A fitted model's guesses (not simulated directly)

With ML-r2SCAN meta-GGA, we obtain for monoclinic NdNb2O6(100) [P21/c] a work function of 3.12 eV. With ML-r2SCAN+rVV10, we obtain for the Li(110)–ZrC(001) interface (remark: this method failed a lab check) a work of separation of 1.63 J/m². With ML-r2SCAN meta-GGA, we obtain for cubic Mn3Co20B6 [Fm-3m] a bulk modulus K of 210 GPa. Calculations on glassy Te0.82Ga0.13Ge0.05 with ML-HSE06 hybrid DFT (remark: a learned potential made the glass) yield an estimated energy gap excluding band tails of 1.22 eV. Calculations on monoclinic CuTa2(P2O7)3 [P21/c] with ML-r2SCAN+U yield an estimated band-gap energy of 2.46 eV. With ML-r2SCAN on a learned potential's paths, we obtain for V_O migration in cubic Mg6PtO8 [Fm-3m] (ion charge: -2, path: the easiest) a migration energy ΔEm of 2.02 eV. With ML-r2SCAN+rVV10, we obtain for ML PtSe2 in contact with Ti(10-11) an unrelaxed work of separation W_sep of 5.02 J/m². With ML-r2SCAN meta-GGA, we obtain for Sc2(HPO3)3 [P63/m] an effective mass of holes of 9.6 m₀. With ML-r2SCAN meta-GGA, we obtain for orthorhombic Nb2IrIn [Pmma] a bulk modulus K of 173 GPa. With ML-r2SCAN+rVV10, we obtain for the Ru(0001)–WSi2(110) interface (remark: this method failed a lab check) a work of separation of 5.19 J/m². Calculations on glassy SiBNH (atomic ratio Si:B:N:H = 27:10:9:54, 1.886 g/cm3) with ML-r2SCAN meta-GGA (remark: a learned potential made the glass) yield a static relative permittivity εr of 7.30. With ML-r2SCAN meta-GGA, we obtain for trigonal Y3Hf4ScZn16 [P3m1] an estimated band-gap energy of 0.00 eV. Calculations on the B6P(01-12)/Cu3TaS4(100) heterointerface with ML-r2SCAN+rVV10 with HSE06 band edges yield a valence-band edge of B6P above that of Cu3TaS4 of -0.16 eV. With ML-r2SCAN+rVV10, we obtain for tetragonal AgZnAcSe3(106) [I-42d] a surface energy of 0.63 J/m². Calculations on Bi and Ir on each other's sites in tetragonal Bi5Ir3O12 [P4/mmm] (charge: 0) with ML-r2SCAN meta-GGA yield an E_f (close antisite pair) of 2.20 eV. With ML-r2SCAN meta-GGA, we obtain for tetragonal VRh5In2 [I4/mmm] an unscreened plasma frequency of 3.31 eV. Calculations on hexagonal ErCuO2(10-14) [P63/mmc] (from the bulk band edges) with ML-r2SCAN meta-GGA (remark: 4f levels left out) yield an ionisation energy of 4.72 eV. With ML-r2SCAN meta-GGA, we obtain for rhombohedral YGaSe2 [R-3m] an ion-clamped dielectric constant (r²SCAN) of 8.5. Calculations on glassy zirconium lanthanum oxynitride (Zr0.88La0.12O1.435N0.337) with ML-r2SCAN+rVV10 (remark: a learned potential made the glass) yield a formation energy of -3.27 eV/atom. Calculations on a Se vacancy (V_Se) in tetragonal LaPSe4 [I41/amd] with ML-r2SCAN with HSE06 band edges (remark: further charges may be stable) yield a (−/0) CTL above the VBM of 1.96 eV. Calculations on Ir(111) on ScN(001) (rock salt structure) with ML-r2SCAN+rVV10 (remark: this method failed a lab check) yield a work of separation of 2.17 J/m². With ML-r2SCAN meta-GGA, we obtain for a dilute Zn solute in hexagonal titanium (Ti) [P63/mmc] a heat of solution with respect to the pure elemental solute of -0.25 eV. Calculations on K-site Na (Na_K) in tetragonal potassium bifluoride (KHF2) [I4/mcm] (in the growth that favours it most) with ML-r2SCAN with HSE06 band edges (remark: further charges may be stable) yield an E_form (EF at midgap) of 0.23 eV. With ML-r2SCAN+rVV10, we obtain for glassy Si0.53As0.29In0.18 (remark: a learned potential made the glass) a formation energy of 0.00 eV/atom.